Estimates for ideal, clean interfaces

Within ML-r2SCAN+rVV10, IrGe<sub>4</sub>(10-11) on top of cobalt monosilicide (100) is found to have an ideal work of separation (W<sub>sep</sub>) of 2.41 J m-2.
Within ML-r2SCAN+rVV10, dicobalt silicide (100) on top of Pt<sub>2</sub>Ge(10-10) is found to have an ideal work of separation (W<sub>sep</sub>) of 4.34 J m-2.
Within ML-r2SCAN+rVV10, Nb<sub>2</sub>Se(100) on top of Ca<sub>3</sub>AsN(100) (remark: this method failed a lab check: work of separation) is found to have an ideal work of separation (W<sub>sep</sub>) of 1.13 J m-2.
Within ML-r2SCAN+rVV10, fcc cobalt(100) on top of BaMoO<sub>3</sub>(110) is found to have an ideal work of separation (W<sub>sep</sub>) of 1.68 J m-2.
Within ML-r2SCAN+rVV10, P42/mmc PtS(101) on P-3m1 SrMg2N2(10-11) is found to have an ideal work of separation (W<sub>sep</sub>) of 1.28 J m-2.
Within ML-r2SCAN+rVV10, Ti(0001) on Si-ended V3Si(111) (A15 structure) (remark: this method has passed no lab check, and failed one on pairs that react) is found to have a separation work of 4.35 J m-2.
Pm-3m LuMg(110) on Fm-3m Cs2PbCl6(110) was studied in ML-r2SCAN+rVV10 (remark: this method failed a lab check: work of separation), where its ideal work of separation (W<sub>sep</sub>) equals 2.66 J m-2.
nickel monoboride (010) on top of LiRhO<sub>2</sub>(10-14) was studied in ML-r2SCAN+rVV10 (remark: this method failed a lab check: work of separation), where its ideal work of separation (W<sub>sep</sub>) equals 2.7 J m-2.
Within ML-r2SCAN+rVV10, V<sub>3</sub>Sb(111) on top of triiron silicide (111) is found to have an ideal work of separation (W<sub>sep</sub>) of 5.41 J m-2.
Pm-3n V3Sb(110) on Im-3m Na(110) was studied in ML-r2SCAN+rVV10, where its ideal work of separation (W<sub>sep</sub>) equals 1.25 J m-2.
Within ML-r2SCAN+rVV10, neodymium oxyselenide (0001) on top of InGaO<sub>3</sub>(0001) is found to have an ideal work of separation (W<sub>sep</sub>) of 1.23 J m-2.
rubidium hexachloroplatinate (100) on top of thallium tetrafluoroaluminate (001) was studied in ML-r2SCAN+rVV10, where its ideal work of separation (W<sub>sep</sub>) equals 0.22 J m-2.
I4/mmm ZrAl3(101) on P63/m Nb3Se4(10-10) was studied in ML-r2SCAN+rVV10, where its ideal work of separation (W<sub>sep</sub>) equals 1.79 J m-2.
Within ML-r2SCAN+rVV10, a lanthanum(111) coating on titanium dioxide (001) (brookite structure) (remark: this method failed a lab check: a work of adhesion's change between two substrates) is found to have a separation work of 2.14 J m-2.
Within ML-r2SCAN+rVV10, R-3 In6WO12(0001) on Fm-3m Na2S(111) is found to have an ideal work of separation (W<sub>sep</sub>) of 0.56 J m-2.
Pm-3m TiRe(111) on Fm-3m NdTe(100) was studied in ML-r2SCAN+rVV10, where its ideal work of separation (W<sub>sep</sub>) equals 2.53 J m-2.